Surrogate-model predictions

Within ML-estimated r2SCAN+rVV10, Pnma LaScO3(100) on Amm2 BaTiO3(010) is found to have a work of separation (WoS) of 2.74 J m⁻². Pt(001) on a ζ-Fe2N-structured V2C(111) substrate was studied in ML-estimated r2SCAN+rVV10 (remark: this method has passed no lab check, and failed one on pairs that react), where its interfacial cleavage energy equals 4.84 J m⁻². Within ML-estimated r2SCAN+rVV10, a NiS(02-21)/Ta2B(001) junction is found to have a work of separation (WoS) of 4.19 J m⁻². I4/mmm In(101) on Pm-3m PaIr3(110) was studied in ML-estimated r2SCAN+rVV10, where its work of separation (WoS) equals 3.65 J m⁻². P63/mcm Sc5Si3(10-10) on Fddd SrN6(011) was studied in ML-estimated r2SCAN+rVV10 (remark: this method failed a lab check: work of separation), where its work of separation (WoS) equals 1.36 J m⁻². Within ML-estimated r2SCAN+rVV10, a SrGa4(112)/HoN(100) junction (remark: this method failed a lab check: work of separation) is found to have a work of separation (WoS) of 1.07 J m⁻². Within ML-estimated r2SCAN+rVV10, a Na(110)/CrGeTe3(0001) junction (remark: this method failed a lab check: work of separation) is found to have a work of separation (WoS) of 0.69 J m⁻². a TaSi2(10-10)/LiBr(110) junction was studied in ML-estimated r2SCAN+rVV10 (remark: this method failed a lab check: work of separation), where its work of separation (WoS) equals 0.73 J m⁻². an YRh2(110)/Sr2GeSe4(100) junction was studied in ML-estimated r2SCAN+rVV10 (remark: this method failed a lab check: work of separation), where its work of separation (WoS) equals 1.71 J m⁻². Within ML-estimated r2SCAN+rVV10, a Sr2TiO4(110)/NbBO4(100) junction is found to have a work of separation (WoS) of 1.85 J m⁻². Within ML-estimated r2SCAN+rVV10, a Ru(10-10)/YGe(111) junction is found to have a work of separation (WoS) of 3.64 J m⁻². a PtSn(10-11)/bcc W(100) junction was studied in ML-estimated r2SCAN+rVV10, where its work of separation (WoS) equals 4.35 J m⁻². Within ML-estimated r2SCAN+rVV10, a SrGa4(112)/hexagonal La(0001) junction is found to have a work of separation (WoS) of 1.88 J m⁻². Pm-3m NbIr3(111) on Pm-3m ZrRu(111) was studied in ML-estimated r2SCAN+rVV10, where its work of separation (WoS) equals 4.61 J m⁻². Fm-3m KBr(100) on P-3m1 Nd2O2S(0001) was studied in ML-estimated r2SCAN+rVV10, where its work of separation (WoS) equals 0.32 J m⁻². Within ML-estimated r2SCAN+rVV10, a V2GaC(0001)/Rb2Se(111) junction (remark: this method failed a lab check: work of separation) is found to have a work of separation (WoS) of 0.53 J m⁻². a TaNi3(010)/Ir3Si(101) junction was studied in ML-estimated r2SCAN+rVV10, where its work of separation (WoS) equals 5.32 J m⁻². Within ML-estimated r2SCAN+rVV10, a Sb2Te(0001)/NbAu2(10-11) junction is found to have a work of separation (WoS) of 1.35 J m⁻². Within ML-estimated r2SCAN+rVV10, a NbO(100)/Au(100) junction is found to have a work of separation (WoS) of 3.27 J m⁻². Within ML-estimated r2SCAN+rVV10, a Re(0001)/ZrTe(10-11) junction is found to have a work of separation (WoS) of 3.09 J m⁻². Within ML-estimated r2SCAN+rVV10, a Cu3Ge(100)/Nb5N6(10-12) junction is found to have a work of separation (WoS) of 1.86 J m⁻². Fm-3m AgBr(100) on Fd-3m Ge(111) was studied in ML-estimated r2SCAN+rVV10, where its work of separation (WoS) equals 0.93 J m⁻². Within ML-estimated r2SCAN+rVV10, Pm-3m TmIn3(100) on C2/m Y2Si2O7(110) (remark: this method failed a lab check: work of separation) is found to have a work of separation (WoS) of 1.12 J m⁻². Within ML-estimated r2SCAN+rVV10, a hexagonal GaN(0001)A/CsICl2(01-12) junction is found to have a work of separation (WoS) of 1.01 J m⁻². a TiSe(10-10)/ZnSiO3(010) junction was studied in ML-estimated r2SCAN+rVV10 (remark: this method failed a lab check: work of separation), where its work of separation (WoS) equals 0.67 J m⁻². a MnPt(001)/KZnF3(100) junction was studied in ML-estimated r2SCAN+rVV10 (remark: this method failed a lab check: work of separation), where its work of separation (WoS) equals 1.4 J m⁻². a Bi(01-12)/ZrRh3(111) junction was studied in ML-estimated r2SCAN+rVV10, where its work of separation (WoS) equals 2.66 J m⁻². Within ML-estimated r2SCAN+rVV10, a GaS(0001)/RbDyS2(0001) junction is found to have a work of separation (WoS) of 0.2 J m⁻². a Ti3SiC2(0001)/MnPS3(001) junction was studied in ML-estimated r2SCAN+rVV10 (remark: this method failed a lab check: work of separation), where its work of separation (WoS) equals 3.29 J m⁻². a Ti8Se3(001)/PtGe2(010) junction was studied in ML-estimated r2SCAN+rVV10, where its work of separation (WoS) equals 2.46 J m⁻². Al3Sc(111) on a TiO2-terminated cubic perovskite-structured BaTiO3(001) substrate was studied in ML-estimated r2SCAN+rVV10 (remark: this method failed a lab check: a work of adhesion's change between two substrates), where its interfacial cleavage energy equals 1.81 J m⁻². Within ML-estimated r2SCAN+rVV10, a K2S3(110)/GaSb(110) junction is found to have a work of separation (WoS) of 0.35 J m⁻².